Learned estimates of DFT results for materials that may not exist.

Hf5Al2Te2 [Cmce], neutral Te vacancy, Te-rich | ML-r²SCAN | defect formation energy: 3.67 eV
orthorhombic YSiB [Cmcm], (170) surface | ML-r²SCAN | surface energy: 1.27 J/m2
tetragonal cadmium gallium telluride (CdGa2Te4) [P4/nnc] | ML-HSE | electronic permittivity: 8.4
tetragonal K7O2Cl3 [I4/mmm] | ML-r²SCAN+rVV10 | mean electron mass: 0.48 m_e
amorphous SiO2/HfO2 with an oxide layer of 75% Ce and 25% Ag | ML-r²SCAN (remark: a learned potential made the glass; this method failed a lab check; the HfO2 is largely crystalline) | threshold shift: -0.571 V
amorphous cobalt-iron-hafnium-niobium (45 at.% Co, 19 at.% Fe, 19 at.% Hf and 17 at.% Nb) | ML-r²SCAN (remark: a learned potential made the glass; the modulus is about 15% above a fully relaxed glass's) | Young's modulus: 132 GPa
orthorhombic Ba3Sr(O2)4 [Cmmm] | ML-r²SCAN+rVV10 | predicted band gap: 2.67 eV
monolayer WS2 on Ru(10-11) | ML-r²SCAN+rVV10 | unrelaxed work of separation: 1.58 J/m²
tetragonal Al2SbAs [I-42d], (112) surface, from the bulk band edges | ML-HSE | ionization energy: 5.46 eV
trigonal BaSr(CO3)2 [P321], O vacancy defect (VO), at the allowed chemical potentials that minimize its formation energy | ML-r²SCAN with HSE06 band edges (remark: further charges may be stable) | formation energy with Fermi level in mid gap: 1.89 eV
amorphous Zn25.7In14.9Al4.5O54.9 | ML-r²SCAN+rVV10 (remark: a learned potential made the glass) | Young's modulus: 100 GPa
amorphous Ta13.2Si12.6Al6.4O67.8 | ML-r²SCAN (remark: a learned potential made the glass) | predicted gap with tail states: 3.76 eV
amorphous iron-cobalt-nickel-phosphorus (44 at.% Fe, 11 at.% Co, 11 at.% Ni and 34 at.% P) | ML-r²SCAN (remark: a learned potential made the glass) | density: 6.88 g/cm³
orthorhombic strontium iridium oxide (Sr3Ir2O7) [Ccce] | ML-r²SCAN | energy of formation: -2.03 eV/atom
amorphous Ti11.5Ge10.8Hf8.5La3O66.2 | ML-r²SCAN+rVV10 (remark: a learned potential made the glass) | Young's modulus: 100 GPa
amorphous Ge32As14Se48S6 | ML-r²SCAN+rVV10 (remark: a learned potential made the glass) | formation energy: -0.13 eV/atom